{"compound": "Sr2ZnCoO4", "space_group": "P3121, #152", "method": "ML-r2SCAN+U and HSE06", "ion-clamped dielectric constant": 3.6}
{"compound": "Na2Zr3O7", "space_group": "P-1, #2", "method": "ML-DFT (r2SCAN)", "high-frequency dielectric constant ε_∞ (r2SCAN)": 3.7}